Estimated by a model fitted to DFT

3C-SiC in F-43m, B on Si's site next to interstitial Be by ML-predicted HSE06 → binding energy (positive if they attract) (B_Si(-1) + Be_i(+2) → B_Si–Be_i(+1)) 2.68 eV
monoclinic HfO2 in P21/c, As on O's site next to interstitial Cu by ML-predicted HSE06 → binding energy (positive if they attract) (As_O(+4) + Cu_i(+2) → As_O–Cu_i(+6)) -0.82 eV
alpha-aluminium oxide, Cu-S pair (Cu_{Al}–S_{O}) by ML-estimated HSE06 → binding energy (positive if they attract) (Cu_Al(0) + S_O(+2) → Cu_Al–S_O(+2)) 2.87 eV
gallium(III) nitride, Al-Ba pair (Al_{Ga}–Ba_{Ga}) by surrogate HSE06 → binding energy (positive if they attract) (between neutral defects) 0.21 eV
m-zirconium oxide, Be-O pair (Be_{i}–O_{i}) by ML-predicted HSE06 → binding energy (positive if they attract) (between neutral defects) 5.07 eV
alpha-quartz SiO2 in P3221, Lu on Si's site next to interstitial O by estimated HSE06 → binding energy (positive if they attract) (between neutral defects) 1.71 eV
monoclinic ordered Hf0.5Zr0.5O2 in Pc, #7, F-Ta pair (F_{O}–Ta_{Zr}), an ordered alloy by ML-estimated HSE06 → binding energy (positive if they attract) (F_O(0) + Ta_Zr(-3) → F_O–Ta_Zr(-3)) 0.51 eV
rutile SnO2 in P42/mnm, B on Sn's site next to Ge on Sn's site by ML-estimated HSE06 → binding energy (positive if they attract) (between neutral defects) 0.31 eV
zinc(II) oxide, In-Si pair (In_{Zn}–Si_{O}) by estimated HSE06 → binding energy (positive if they attract) (between neutral defects) 0.23 eV
bixbyite indium sesquioxide, S-W pair (S_{O}–W_{In}) by estimated HSE06 → binding energy (positive if they attract) (S_O(+2) + W_In(+3) → S_O–W_In(+5)) -1.6 eV
zinc-blende SiGe in F-43m, Al on Si's site next to Sb on Si's site, an ordered alloy by ML-HSE06 → binding energy (positive if they attract) (Al_Si(-1) + Sb_Si(+1) → Al_Si–Sb_Si(0)) 0.27 eV
beta-Ga2O3 in C2/m, Sb on Ga's site next to interstitial Li by ML-estimated HSE06 → binding energy (positive if they attract) (Fermi level at the host's own trapped hole's level) -0.68 eV